Estimates from a network trained on simulations for possibly hypothetical materials

1. tin ditelluride in Pmma, no. 51: ML-optB88-vdW estimated energy band gap 0.00 eV
2. VCu7La8O24 in Pm-3m, no. 221, (110)-oriented surface: ML-r2SCAN surface energy σ 1.15 J m-2
3. CdCu2GeTe2S2 in Fmm2, no. 42, neutral vacant Cu site, in the copper-rich limit: ML-r2SCAN E_f 0.16 eV
4. YZr7WCN11 in R3c, (11-20) surface: ML-r²SCAN+rVV10 ionization potential 4.19 eV
5. B2H7N3P in P21/c: ML-r²SCAN+rVV10 average electron effective mass 2.14 m0
6. Ge–Si–Sb–Te glass (42 at.% Ge, 18 at.% Si, 8 at.% Sb and 32 at.% Te): ML-r²SCAN+rVV10 (remark: a learned potential made the glass) Young's modulus 42.5 GPa
7. tetragonal PdSe(001) with a rhombohedral RbHoS2(10-11) overlayer: ML-r²SCAN+rVV10 with HSE06 band edges (remark: 4f levels left out) VBO (RbHoS2 relative to PdSe) -0.91 eV
8. U2SrO7 in I41/amd, no. 141: ML-r2SCAN estimated energy band gap 2.22 eV